Calculated results with some random noise added

When the nearest-neighbour pair of Sn occupying one Hf site and a single Ba atom replacing Hf in monoclinic HfO2 (P21/c) is calculated with approximate HSE06 (remark: the host may rearrange around Ba_Hf–Sn_Hf(0); the host may rearrange around Ba_Hf(0)), the energy released by the reaction Ba_Hf(0) + Sn_Hf(0) → Ba_Hf–Sn_Hf(0) is 0.68 eV.